These calculated values have been blurred a little, so none is exact

With approximate HSE06, we obtain for the (Al(Ga)–C(O)) defect complex in beta-Ga₂O₃ (remark: Al_Ga–C_O(+2) has rearranged away from the named sites; the host may rearrange around Al_Ga–C_O(+2)) a transition level ε(0/2+) measured from the VBM of 2.52 eV.